Formula & Space group & Case & Theory & Remark & Result \\
\hline
Fm-3m CaTe(100) on F-43m GaAs(110), fit 2 & - & - & ML-r2SCAN+rVV10 & this method failed a lab check & ideal work of separation 0.30 J m⁻² \\
BiOBr monolayer/Au(110) interface & - & - & ML-r2SCAN+rVV10 & - & unrelaxed work of separation W$_{sep}$ 0.45 J m⁻² \\
aluminium orthoborate & No. 190 & - & ML-DFT-r2SCAN & - & high-frequency dielectric constant ε$_∞$ 2.92 \\
palladous oxide & No. 84 & Pd$_{\mathrm{i}}$ diffusion, ion charge: 2, path: the easiest & ML-r2SCAN on a learned potential's paths & - & diffusion energy barrier 0.50 eV \\
LiMnAuSe$_4$ & No. 74 & - & ML-DFT-r2SCAN & - & rigidity modulus 16.5 GPa \\
C$_7$Se(103) & No. 87 & - & ML-DFT-r2SCAN & - & workfunction 4.78 eV \\
ScFe on amorphous HfO2 & - & - & ML-DFT-r2SCAN & a learned potential made the glass & unrelaxed work of separation 3.49 J m⁻² \\
MoInO$_4$(111) & No. 13 & from the bulk band edges & ML-DFT-HSE06 & - & VBM depth below vacuum 6.06 eV \\
Mg3Pd12Ag & P4/mmm & - & ML-DFT-r2SCAN & - & plasma frequency ω$_p$ 5.02 eV \\
S & R-3 & S vacancy, in the growth that favours it most & ML-r2SCAN+rVV10 with HSE06 band edges & further charges may be stable & energy of defect formation with the Fermi level at the gap centre 0.79 eV \\
LaUNiB2C & C2 & - & ML-DFT-r2SCAN & - & plasma frequency ω$_p$ 1.71 eV \\
InP/Cd$_{0.5625}$Mg$_{0.4375}$S$_{0.6875}$Te$_{0.3125}$ heterostructure, coherently strained to (110)-oriented InP & - & - & ML-HSE06 + spin-orbit coupling & this method failed a lab check & valence band offset E$_v$(InP) − E$_v$(Cd$_{0.5625}$Mg$_{0.4375}$S$_{0.6875}$Te$_{0.3125}$) 0.28 eV \\